Surrogate-model predictions

ML-estimated HSE06 predicts that the Be-Cu pair (Be_Hf–Cu_i) in monoclinic hafnium dioxide has a binding energy of the complex for neutral defects (isolated defects minus complex) of 7.19 eV. estimated HSE06 gives interstitial Lu diffusion in 3C-silicon carbide (+3 charge state) a migration barrier of 2.78 eV.